Estimates for ideal, clean interfaces

I4̄2d CuInS₂ (101) on Ibam Ba₂ZnSb₂ (010); surrogate r2SCAN+rVV10; work of interfacial separation 0.83 J m⁻²
C2/m Sb₂AsS₂ (201̄) on F4̄3m GaP (110); surrogate r2SCAN+rVV10; work of interfacial separation 0.42 J m⁻²
R-3m Ba3V2O8(01-15) on Fm-3m Li2O(111); surrogate r2SCAN+rVV10; work of interfacial separation 0.58 J m⁻²
TiAl(101) on MgF2(110) (rutile structure); surrogate r2SCAN+rVV10 (remark: this method failed a lab check: a work of adhesion's change between two substrates); work of separation (WoS) 0.68 J m⁻²
P6₄22 TaSi₂ (101̄0) on P6₃/mmc Ta₄AlC₃ (0001); surrogate r2SCAN+rVV10; work of interfacial separation 4.08 J m⁻²
Cmcm TiSi₂ (010) on P6₂22 NbSi₂ (101̄0); surrogate r2SCAN+rVV10; work of interfacial separation 3.34 J m⁻²
Pmmn RuB2(110) on Pnma Sb2Se3(101); surrogate r2SCAN+rVV10 (remark: this method failed a lab check: work of separation); work of interfacial separation 1.46 J m⁻²
P6₃/mmc Os (101̄0) on I4/mmm SrGa₄ (112); surrogate r2SCAN+rVV10; work of interfacial separation 3.32 J m⁻²
Pnma Cr₃C (011) on Fd3̄m HfW₂ (110); surrogate r2SCAN+rVV10; work of interfacial separation 6.74 J m⁻²
Pm3̄m ScPd₃ (111) on C2/m TaTe₂ (201̄); surrogate r2SCAN+rVV10; work of interfacial separation 1.54 J m⁻²
P63/mmc Co(0001) on Fm-3m K2Te(111); surrogate r2SCAN+rVV10 (remark: this method failed a lab check: work of separation); work of interfacial separation 0.65 J m⁻²
Fm3̄m ThSe (100) on Pm3̄m TbHg (100); surrogate r2SCAN+rVV10; work of interfacial separation 1.69 J m⁻²
P6₃/mmc Ti (0001) on P2₁/c Co₂Al₉ (001); surrogate r2SCAN+rVV10; work of interfacial separation 4.29 J m⁻²
P6₃/mmc Ho (101̄0) on Cmcm HfSi₂ (001); surrogate r2SCAN+rVV10; work of interfacial separation 3.1 J m⁻²
P21/c Pd7Se2(001) on Fm-3m Al(110); surrogate r2SCAN+rVV10; work of interfacial separation 3.8 J m⁻²
RuAl (110) coating on NiSi (011) (MnP structure); surrogate r2SCAN+rVV10 (remark: this method has passed no lab check, and failed one on pairs that react); work of separation (WoS) 3.61 J m⁻²
I4/mmm MoSi₂ (110) on I4/mmm OsAl₂ (101); surrogate r2SCAN+rVV10 (remark: this method failed a lab check: work of separation); work of interfacial separation 3.19 J m⁻²
P6₃/mmc Zn (0001) on P6̄m2 ZrTe (112̄0); surrogate r2SCAN+rVV10; work of interfacial separation 1.31 J m⁻²
P4/mmm TiAl (001) on Fm3̄m Rh (100); surrogate r2SCAN+rVV10; work of interfacial separation 6.55 J m⁻²
Fm-3m VN(100) on Imma Zn2SnO4(010) [spinel (110)]; surrogate r2SCAN+rVV10 (remark: this method failed a lab check: work of separation); work of interfacial separation 2.44 J m⁻²
Ti (0001) coating on Ni₂Si (100) (Co2Si structure); surrogate r2SCAN+rVV10 (remark: this method has passed no lab check, and failed one on pairs that react); work of separation (WoS) 4.54 J m⁻²
P63/mmc Sm(0001) on Cmcm LaRh(111); surrogate r2SCAN+rVV10; work of interfacial separation 2.01 J m⁻²
I4/mmm Gd₂BiO₂ (001) on Fm3̄m Pt (111); surrogate r2SCAN+rVV10; work of interfacial separation 3.99 J m⁻²
P6̄m2 MoC (101̄1) on P6₃/mcm Ta₅N₆ (101̄0); surrogate r2SCAN+rVV10; work of interfacial separation 4.01 J m⁻²
P6₃/mmc Ti (0001) on Pnma Co₂Si (101); surrogate r2SCAN+rVV10; work of interfacial separation 5.47 J m⁻²
P4/mmm MnPt (001) on Pnma BiCuS₂ (001); surrogate r2SCAN+rVV10 (remark: this method failed a lab check: work of separation); work of interfacial separation 2.31 J m⁻²
Fm3̄m InTe (100) on F4̄3m CdSe (110); surrogate r2SCAN+rVV10 (remark: this method failed a lab check: work of separation); work of interfacial separation 0.4 J m⁻²
Im3̄m Cs (100) on P4/nmm BaZrN₂ (001); surrogate r2SCAN+rVV10 (remark: this method failed a lab check: work of separation); work of interfacial separation 0.24 J m⁻²
I4/mmm TiGa₃ (001) on I4₁/amd BaCu₂O₂ (001); surrogate r2SCAN+rVV10 (remark: this method failed a lab check: work of separation); work of interfacial separation 1.72 J m⁻²
Fd3̄m ScNi₂ (111) on P6₃/mmc Co (0001); surrogate r2SCAN+rVV10; work of interfacial separation 4.39 J m⁻²
Pnma IrSi(101) on P42/mnm GeO2(110); surrogate r2SCAN+rVV10 (remark: this method failed a lab check: work of separation); work of interfacial separation 1.24 J m⁻²
P4/mbm Mo₃B₂ (100) on C2/m CoGe (100); surrogate r2SCAN+rVV10; work of interfacial separation 4.19 J m⁻²